Surrogate-model predictions

compound, theory, remark, result
body-centered tetragonal In(101) grown on orthorhombic SiSe2(100), surrogate r2SCAN+rVV10, this method failed a lab check: work of separation, work of interfacial separation 0.2 J/m^2
P-6m2 WN(10-12) on F-43m ErNiSb(110), surrogate r2SCAN+rVV10, this method failed a lab check: work of separation, work of interfacial separation 3.2 J/m^2
Pm-3m SrZrO3(110) on I-4 ZnAl2Te4(100), surrogate r2SCAN+rVV10, -, work of interfacial separation 0.3 J/m^2
P63/mmc Cr2AlC(0001) on Pnma Cr3C(001), surrogate r2SCAN+rVV10, -, work of interfacial separation 6.1 J/m^2
I-43d Cu15Si4(110) on Pm-3m ThTe(110), surrogate r2SCAN+rVV10, -, work of interfacial separation 2.2 J/m^2
trigonal CaCd2As2(0001) grown on cubic GaSb(111)A, surrogate r2SCAN+rVV10, -, work of interfacial separation 0.7 J/m^2
interface between Sb(0001) and trigonal boria-structured B2O3(01−11), surrogate r2SCAN+rVV10, this method failed a lab check: a work of adhesion's change between two substrates, work of separation (WoS) 0.2 J/m^2
hexagonal Be(0001) grown on β′-TaRu(101), surrogate r2SCAN+rVV10, -, work of interfacial separation 4.3 J/m^2
orthorhombic NiSi(001) grown on tetragonal BaAu2O4(100), surrogate r2SCAN+rVV10, this method failed a lab check: work of separation, work of interfacial separation 3.6 J/m^2
hexagonal La10Si8O3(10-10) grown on rhombohedral BaTiF6(01-12), surrogate r2SCAN+rVV10, this method failed a lab check: work of separation, work of interfacial separation 1.1 J/m^2
interface between Ni(111) and Sc-terminated aluminium diboride-structured ScB2(11−21), surrogate r2SCAN+rVV10, "this method has passed no lab check, and failed one on pairs that react", work of separation (WoS) 3.1 J/m^2
Cmcm HfGe2(010) on P4/mmm MnAl(201), surrogate r2SCAN+rVV10, -, work of interfacial separation 2.8 J/m^2
Zn(0001) on Mo-ended Mo3Si(001) (A15 structure), surrogate r2SCAN+rVV10, "this method has passed no lab check, and failed one on pairs that react", work of separation (WoS) 3 J/m^2
Co(0001) on GaPO4(01−12) (berlinite structure), surrogate r2SCAN+rVV10, this method failed a lab check: a work of adhesion's change between two substrates, work of separation (WoS) 1.4 J/m^2
I4/mcm CuAl2(211) on Cmcm SnSe(010), surrogate r2SCAN+rVV10, this method failed a lab check: work of separation, work of interfacial separation 0.8 J/m^2
Cmmm Ta5B6(010) on Fd-3m Lu2Ti2O7(100), surrogate r2SCAN+rVV10, this method failed a lab check: work of separation, work of interfacial separation 1.4 J/m^2
rhombohedral RbTbSe2(0001) grown on trigonal HfS2(0001), surrogate r2SCAN+rVV10, -, work of interfacial separation 0.3 J/m^2
hexagonal Mg(10-11) grown on c-BN(110), surrogate r2SCAN+rVV10, this method failed a lab check: work of separation, work of interfacial separation 1 J/m^2
tetragonal Mo2B(001) grown on β-NaN3(01-12), surrogate r2SCAN+rVV10, this method failed a lab check: work of separation, work of interfacial separation 0.9 J/m^2
cubic YPd3(100) grown on cubic ZnSe(100), surrogate r2SCAN+rVV10, this method failed a lab check: work of separation, work of interfacial separation 1.7 J/m^2
hexagonal Re(0001) grown on pyrite-type PdAs2(111), surrogate r2SCAN+rVV10, -, work of interfacial separation 3.4 J/m^2
trigonal Sc2C(10-10) grown on hexagonal Hf3Al3C5(0001), surrogate r2SCAN+rVV10, -, work of interfacial separation 2.8 J/m^2
L21 Co2FeAl(100) grown on cubic GaP(110), surrogate r2SCAN+rVV10, this method failed a lab check: work of separation, work of interfacial separation 3.1 J/m^2
tetragonal Ga2AsP(001) [zincblende (100)] grown on tetragonal AlInP2(001) [zincblende (100)], surrogate r2SCAN+rVV10, -, work of interfacial separation 2.8 J/m^2
bcc Ta(110) grown on tetragonal Hf2Ge(112), surrogate r2SCAN+rVV10, -, work of interfacial separation 3.9 J/m^2
cubic ThN(100) grown on monoclinic AlNbO4(001), surrogate r2SCAN+rVV10, this method failed a lab check: work of separation, work of interfacial separation 1.9 J/m^2
interface between Pb(111) and α-MoB-structured WB(112), surrogate r2SCAN+rVV10, "this method has passed no lab check, and failed one on pairs that react", work of separation (WoS) 1.6 J/m^2
P-6m2 WC(11-20) on I4/mmm In(001), surrogate r2SCAN+rVV10, -, work of interfacial separation 2.4 J/m^2
rhombohedral Bi2Se3(0001) grown on cubic GaAs(111)A, surrogate r2SCAN+rVV10, -, work of interfacial separation 0.3 J/m^2
I4/mmm Sr2ZnN2(001) on Fm-3m KF(100), surrogate r2SCAN+rVV10, -, work of interfacial separation 0.9 J/m^2
cubic RuAl(100) grown on wurtz-stannite Cu2CdSiSe4(010), surrogate r2SCAN+rVV10, this method failed a lab check: work of separation, work of interfacial separation 2.7 J/m^2
orthorhombic BaBr2(100) grown on tetragonal Zr3GeO8(001), surrogate r2SCAN+rVV10, -, work of interfacial separation 0.5 J/m^2